Predictions of a model fitted to DFT for real and hypothetical materials.

Task: estimate the ML-r2SCAN result for tetragonal ordered Ta<sub>2</sub>Sn<sub>0.125</sub>Ge<sub>0.875</sub>O<sub>7</sub> in No. 123.
Answer: average linear thermal expansion coefficient at 300 K 3.2 10⁻⁶/K

Task: estimate the ML model of a dielectric-dependent hybrid+SOC result for La0.5Bi0.5AlO3/CaSnO3 on BiSc0.25In0.75O3(001) (remark: this method failed a lab check).
Answer: E<sub>c</sub>(CaSnO<sub>3</sub>) - E<sub>c</sub>(La<sub>0.5</sub>Bi<sub>0.5</sub>AlO<sub>3</sub>) -0.44 eV

Task: estimate the ML-DD-RSH-CAM result for Li on the Zn site (Li<sub>Zn</sub>) in orthorhombic SnZnAsP in No. 24 (remark: further charges may be stable).
Answer: acceptor level (0/−) above E<sub>v</sub> 0.00 eV

Task: estimate the ML-r2SCAN with HSE06 band edges result for C49-TiSi2 on AlN(000-1) (remark: this method failed a lab check).
Answer: φ<sub>Bn</sub> 2.27 eV

Task: estimate the ML-r2SCAN+rVV10 with HSE06 band edges result for P63/mmc Ti(0001) on F-43m SiGe(110) (remark: this method failed a lab check).
Answer: φ<sub>Bn</sub> 0.65 eV

Q: What does ML-r2SCAN give for Se solute in Ag at 900 K?
A: The Gibbs free energy of grain boundary segregation is -0.30 eV.

Q: What does ML-r2SCAN give for the (112) facet of tetragonal RuIr<sub>2</sub>CoMn<sub>2</sub>Nd<sub>4</sub> in No. 107?
A: The work function Φ is 2.97 eV.

Task: estimate the ML-r2SCAN with HSE06 band edges result for Sn on Zn's site in Sr2ZnMoO6 in I4/m (remark: further charges may be stable).
Answer: donor level (+/0) above E<sub>v</sub> 3.33 eV

Task: estimate the ML-r2SCAN result for orthorhombic HgB<sub>8</sub>As<sub>8</sub>PdSe<sub>2</sub> in No. 26.
Answer: E<sub>f</sub> -0.10 eV per atom

Task: estimate the ML-r2SCAN result for rhombohedral TlRu<sub>4</sub>Sb<sub>9</sub>Te<sub>3</sub> in No. 146.
Answer: effective mass of holes 0.52 m0

Q: What does ML-r2SCAN on a learned potential's paths give for Ca vacancy hopping in orthorhombic calcium zinc oxide (Ca<sub>3</sub>Zn<sub>2</sub>O<sub>5</sub>) in No. 31 (ion charge: 3, path: the easiest)?
A: The diffusion barrier is 0.92 eV.

Task: estimate the ML-r2SCAN+rVV10 result for body-centered tetragonal In (101) on fcc Al (111) (remark: this method failed a lab check).
Answer: work of separation W<sub>sep</sub> 1.24 J/m^2